# Properties predicted by machine learning for known or invented materials (not simulated directly)

compound  symmetry  system  method  remark  transition level ε(0/-1) measured down from the CBM [eV]
BiRuSe  P21/c  P on Se's site  ML-r2SCAN with HSE06 band edges  further charges may be stable  0.80
CdMg4S5  I-4m2, No. 119  substitutional lithium impurity at the magnesium site (Li_Mg)  ML-r2SCAN with HSE06 band edges  further charges may be stable  2.76